Estimates for ideal, clean interfaces

Q: What does estimated r²SCAN+rVV10 give for a film of BiInO3 (010) on LaLuO3 (001)?
A: The W_sep is 2.6 J/m².

Q: What does estimated r²SCAN+rVV10 give for a film of Cu (100) on NaMgF3 (010) (remark: this method failed a lab check: work of separation)?
A: The W_sep is 0.5 J/m².

Task: estimate the estimated r²SCAN+rVV10 result for a film of RuAl (100) on Mo2C (101).
Answer: W_sep 6.1 J/m²

Q: What does estimated r²SCAN+rVV10 give for Fm-3m Cs2SnCl6(111) on I4/mmm Ba4As2O(001)?
A: The W_sep is 0.8 J/m².

Task: estimate the estimated r²SCAN+rVV10 result for a film of MgAu (110) on LaPt2 (100).
Answer: W_sep 2.3 J/m²

Task: estimate the estimated r²SCAN+rVV10 result for a film of P2O5 (100) on InGaP2 (100) [zincblende (110)].
Answer: W_sep 0.3 J/m²

Q: What does estimated r²SCAN+rVV10 give for a film of AuSn (0001) on Os (0001)?
A: The W_sep is 3.1 J/m².

Task: estimate the estimated r²SCAN+rVV10 result for F-43m InP(100) on I4/mcm Ba3TiS5(001).
Answer: W_sep 1 J/m²

Task: estimate the estimated r²SCAN+rVV10 result for Mo(110) on YB2(10−11) (aluminium diboride structure) (remark: this method has passed no lab check, and failed one on pairs that react).
Answer: W_sep 3.5 J/m²

Q: What does estimated r²SCAN+rVV10 give for a film of Ni2Ge (100) on Nb3Pt (110)?
A: The W_sep is 4.1 J/m².

Q: What does estimated r²SCAN+rVV10 give for P-6m2 NbN(10-10) on I-4 ZnIn2Se4(001) (remark: this method failed a lab check: work of separation)?
A: The W_sep is 0.6 J/m².

Task: estimate the estimated r²SCAN+rVV10 result for Cmcm ScGe(010) on P43212 Cu2S(101) (remark: this method failed a lab check: work of separation).
Answer: W_sep 1.7 J/m²

Task: estimate the estimated r²SCAN+rVV10 result for a film of CuS (0001) on CaO2H2 (0001) (remark: this method failed a lab check: work of separation).
Answer: W_sep 0.5 J/m²

Q: What does estimated r²SCAN+rVV10 give for a film of Hf (10-11) on hexagonal MoS2 (0001) (remark: this method failed a lab check: work of separation)?
A: The W_sep is 2.6 J/m².

Task: estimate the estimated r²SCAN+rVV10 result for a film of K2Pt (110) on cubic ZnS (110).
Answer: W_sep 0.8 J/m²

Task: estimate the estimated r²SCAN+rVV10 result for a film of PtP2 (100) on BaGeO3 (001).
Answer: W_sep 0.9 J/m²